Surrogate-model predictions

surrogate r²SCAN+rVV10 gives P6/mmm ZrB2(0001) on Pnma SrZrO3(001) (remark: this method failed a lab check: work of separation) an ideal work of separation of 2.25 J/m2.

surrogate r²SCAN+rVV10 gives a film of CuGaSe2 (110) on CaHBr (001) an ideal work of separation of 0.22 J/m2.